Estimates from a network trained on simulations for real and hypothetical materials (not simulated directly).

ML-r2SCAN meta-GGA gives manganese iron germanide (MnFeGe2) (space group No. 4) a ρλ along the worst axis of 28.8 ×10⁻¹⁶ Ω m². ML-r2SCAN meta-GGA gives intermetallic ScIn9Fe5Pd2 (space group No. 143) an interconnect figure of merit ρλ of 29.8 ×10⁻¹⁶ Ω m². ML-r²SCAN+rVV10 gives C6H4INS2 (space group No. 5) (at 300 K) a heat-capacity-weighted anharmonic linewidth-to-frequency ratio in percent of 4.07. ML-r²SCANh gives Mn2CO4 (space group No. 62) a magnetic moment of 0.000 Bohr magnetons per atom.